formula; space group; case; method; IP [eV]
CsIn(SO4)2; P-3; (0001) surface; ML-r2SCAN; 5.93
Sc5O7I; Ibca; (001) surface; ML-r2SCAN+D4; 6.61
Cd5Te4Se; I-4; (210) surface; ML-r2SCAN+rVV10; 5.61
AgNiVO4; R-3; (0001) surface; ML-r2SCAN+U; 5.89
CdMgCl4; P2/m; (501) surface; ML-r2SCAN+rVV10; 7.95
AgSi2As3; Cc; (010) surface; ML-r2SCAN+rVV10; 5.14
BaCu2SnSe4; I222; (110) surface; ML-r2SCAN+rVV10; 4.26
ThY4O8; C2/m; (021) surface; ML-r2SCAN; 5.84
Mg3Y2GeS4; Cm; (010) surface; ML-r2SCAN; 4.08
Gd7BRuBrO14; P-1; (2-21) surface; ML-r2SCAN; 5.32
PbGe3O8; R-3; (02-21) surface; ML-r2SCAN+rVV10; 7.66
As2O3; P21; (001) surface; ML-r2SCAN+rVV10; 6.13